Approximate values: calculated results with some random noise added.

The complex binding energy (energy cost of separating the pair) for (F_O-V_Al)^{•} from F_O^{•} + V_Al^{×} for F on O's site next to a vacancy of Al in alpha-Al2O3 (R-3c) (remark: the host may rearrange around F_O–v_Al(+1); v_Al can rearrange into a lower defect), according to approximate HSE06 hybrid DFT, is 1.3 eV.
The predicted complex binding energy (energy cost of separating the pair) for (Ca_Zr-H_i)′ from Ca_Zr′′ + H_i^{•} for a Ca substitutional on Zr adjacent to H at an interstitial site in baddeleyite (zirconia), using approximate PBE0, is 0.87 eV.
Turning to In on Ga's site next to interstitial H in β-Ga2O3 (C2/m), the approximate r2SCAN meta-GGA complex binding energy (energy cost of separating the pair) for (In_Ga-H_i)^{•} from In_Ga^{×} + H_i^{•} amounts to about 0.4 eV.
For a Mg substitutional on Ga adjacent to the P vacancy in cubic gallium phosphide (remark: v_P can rearrange into a lower defect), the complex binding energy (energy cost of separating the pair) for (Mg_Ga-V_P)′′ from Mg_Ga′ + V_P′ at the approximate r2SCAN meta-GGA level of theory is 0.24 eV.
Note that the approximate HSE06 hybrid DFT complex binding energy (energy cost of separating the pair) for Fermi level at the host's own trapped hole's level for a Mg substitutional on In adjacent to F at an interstitial site in c-indium oxide (remark: Mg_In–F_i(0) can rearrange into a lower defect; Mg_In–F_i can rearrange into a lower defect; the host may rearrange around Mg_In(+1); F_i(+1) can rearrange into a lower defect; F_i can rearrange into a lower defect) is about 0.0 eV.
With the approximate HSE06 hybrid DFT functional, the complex binding energy (energy cost of separating the pair) for n-type limit, EF = Ec for a Ga substitutional on Al adjacent to a Ti substitutional on Al in wurtzite aluminum nitride (P6_3mc) works out to about -0.09 eV.
